Estimated by a model fitted to DFT

{"compound": "monoclinic HfO2", "system": "nearest-neighbour configuration of Sc substituting for Hf and Mo occupying one Hf site", "method": "ML-estimated HSE06", "remark": "shallow levels aren't counted", "ε(-1/-2) referenced to the valence band edge [eV]": 4.8}